Surrogate-model predictions

crystal & symmetry & system & functional & remark & result \\
\hline
4H-SiC & P63mc & Sc_C substitutional defect paired with C occupying one Si site at nearest-neighbour distance & estimated HSE06 & - & binding energy (positive if they attract) (Fermi level at the conduction band's bottom) 1.94 eV \\
monoclinic HfO$_2$ & - & complex of a vanadium interstitial defect and a substitutional strontium impurity at the hafnium site & surrogate HSE06 hybrid DFT & shallow levels aren't counted & (3+/1+) transition level above the valence band 0.46 eV \\